{"compound": "ZnGeTe2", "space_group": "R32", "method": "ML-r2SCAN+rVV10 and r2SCAN", "maximum longitudinal piezoelectric strain constant [pC/N]": 23.7}
{"compound": "MgAsP", "space_group": "I212121", "method": "ML-r2SCAN meta-GGA", "maximum longitudinal piezoelectric strain constant [pC/N]": 1.2}